Sn3SiO8 [P3221]
functional: ML-DD-RSH-CAM with spin-orbit coupling
predicted band gap: 6.3 eV